Within ML-r2SCAN with HSE06 band edges, the NbIr/diamond(001) metal-semiconductor junction (remark: this method failed a lab check) is found to have an n-type Schottky barrier of 4.14 eV.